Estimated by a model fitted to DFT

Task: estimate the ML-estimated r²SCAN+rVV10 result for fcc Ag (111) with a hexagonal WC (11-20) overlayer.
Answer: work of separation 2.63 J/m²

Q: What does ML-estimated r²SCAN+rVV10 give for F-43m AlAs(100) on P-3m1 SrMg2Sb2(0001)?
A: The work of separation is 1.11 J/m².

Task: estimate the ML-estimated r²SCAN+rVV10 result for antiperovskite Na3OCl (100) with a hexagonal Ni3N (10-11) overlayer (remark: this method failed a lab check: work of separation).
Answer: work of separation 1.68 J/m²

Q: What does ML-estimated r²SCAN+rVV10 give for polar orthorhombic hafnia-type ZrO2 (210) with a Ba (110) overlayer (remark: this method failed a lab check: a work of adhesion's change between two substrates)?
A: The work of separation is 1.26 J/m².

Q: What does ML-estimated r²SCAN+rVV10 give for hexagonal Ti5Si3 (0001) with a cubic TiRu (100) overlayer?
A: The work of separation is 4.42 J/m².

Task: estimate the ML-estimated r²SCAN+rVV10 result for cubic CdSe (110) with a PbFCl-type BaHBr (001) overlayer.
Answer: work of separation 0.23 J/m²

Task: estimate the ML-estimated r²SCAN+rVV10 result for hexagonal Ta3AlC2 (0001) with a tetragonal Pt3Ge (211) overlayer.
Answer: work of separation 4.99 J/m²

Q: What does ML-estimated r²SCAN+rVV10 give for hexagonal BeO (10-10) with a fcc Pd (110) overlayer (remark: this method failed a lab check: work of separation)?
A: The work of separation is 1.08 J/m².

Task: estimate the ML-estimated r²SCAN+rVV10 result for hexagonal Ti2GaC (0001) with a cubic Co2MnSi (111) overlayer.
Answer: work of separation 4.71 J/m²

Task: estimate the ML-estimated r²SCAN+rVV10 result for cubic SrSe (100) with a NaCl-type ThGe (100) overlayer (remark: this method failed a lab check: work of separation).
Answer: work of separation 1.33 J/m²

Task: estimate the ML-estimated r²SCAN+rVV10 result for cubic LaSn3 (110) with an α-MoB (001) overlayer.
Answer: work of separation 2.07 J/m²

Q: What does ML-estimated r²SCAN+rVV10 give for rhombohedral Bi2Te2Se (0001) with a stannite Cu2CdSnTe4 (101) overlayer?
A: The work of separation is 0.25 J/m².

Q: What does ML-estimated r²SCAN+rVV10 give for antifluorite K2Te (110) with a hexagonal Hf5Si3 (10-11) overlayer (remark: this method failed a lab check: work of separation)?
A: The work of separation is 0.98 J/m².

Q: What does ML-estimated r²SCAN+rVV10 give for cubic LaP (100) with an antiperovskite Na3OCl (110) overlayer?
A: The work of separation is 0.91 J/m².

Task: estimate the ML-estimated r²SCAN+rVV10 result for P-3m1 TiTe2(0001) on C2/c PrNbO4(22-1) (remark: this method failed a lab check: work of separation).
Answer: work of separation 0.44 J/m²

Task: estimate the ML-estimated r²SCAN+rVV10 result for cubic SrSe (100) with a rhombohedral Bi3Se4 (0001) overlayer (remark: this method failed a lab check: work of separation).
Answer: work of separation 0.27 J/m²

Q: What does ML-estimated r²SCAN+rVV10 give for rhombohedral Y6WO12 (01-12) with a half-Heusler HoAuSn (110) overlayer?
A: The work of separation is 1.81 J/m².

Task: estimate the ML-estimated r²SCAN+rVV10 result for Pm-3m ScRh3(110) on P63/mmc WSe2(0001) (remark: this method failed a lab check: work of separation).
Answer: work of separation 1.23 J/m²

Q: What does ML-estimated r²SCAN+rVV10 give for hexagonal CdSe (10-10) with a CaCu5-type ThIr5 (10-10) overlayer (remark: this method failed a lab check: work of separation)?
A: The work of separation is 1.88 J/m².

Q: What does ML-estimated r²SCAN+rVV10 give for tetragonal Zr2Ni (110) with a L12 NbIr3 (100) overlayer?
A: The work of separation is 5.61 J/m².

Q: What does ML-estimated r²SCAN+rVV10 give for tetragonal NbAs (001) with a cubic ZrC (100) overlayer?
A: The work of separation is 5.3 J/m².

Task: estimate the ML-estimated r²SCAN+rVV10 result for fluorite-type HgF2 (110) with a cubic PtSn2 (111) overlayer (remark: this method failed a lab check: work of separation).
Answer: work of separation 1.46 J/m²

Task: estimate the ML-estimated r²SCAN+rVV10 result for tetragonal InGaAs2 (100) [zincblende (110)] with a rhombohedral Al2O3 (0001) overlayer.
Answer: work of separation 0.82 J/m²

Task: estimate the ML-estimated r²SCAN+rVV10 result for anti-Ruddlesden–Popper Ca4Bi2O (001) with an orthorhombic Pd7Se4 (100) overlayer (remark: this method failed a lab check: work of separation).
Answer: work of separation 1.58 J/m²

Q: What does ML-estimated r²SCAN+rVV10 give for hexagonal PbI2 (0001) with a C15 NdMg2 (111) overlayer (remark: this method failed a lab check: work of separation)?
A: The work of separation is 0.93 J/m².

Q: What does ML-estimated r²SCAN+rVV10 give for trigonal CaMg2As2 (0001) with a cubic C (111) overlayer?
A: The work of separation is 1.64 J/m².

Q: What does ML-estimated r²SCAN+rVV10 give for Nb2O5 (110) with a CuPd (110) overlayer (remark: this method failed a lab check: a work of adhesion's change between two substrates)?
A: The work of separation is 1.13 J/m².

Task: estimate the ML-estimated r²SCAN+rVV10 result for hexagonal C (0001) with a L12 Ni3Si (111) overlayer.
Answer: work of separation 0.4 J/m²

Q: What does ML-estimated r²SCAN+rVV10 give for orthorhombic Ru2Si (001) with a 1T-PdTe2 (0001) overlayer?
A: The work of separation is 2.05 J/m².

Task: estimate the ML-estimated r²SCAN+rVV10 result for orthorhombic CaZrO3 (100) with an orthorhombic ZrGeTe4 (010) overlayer.
Answer: work of separation 0.42 J/m²

Task: estimate the ML-estimated r²SCAN+rVV10 result for P6/mmm TiB2(10-11) on F-43m GaSb(111)A (remark: this method failed a lab check: work of separation).
Answer: work of separation 1.63 J/m²

Q: What does ML-estimated r²SCAN+rVV10 give for β-Ba2TiO4 (001) with a L10 NbIr (101) overlayer (remark: this method failed a lab check: work of separation)?
A: The work of separation is 1.3 J/m².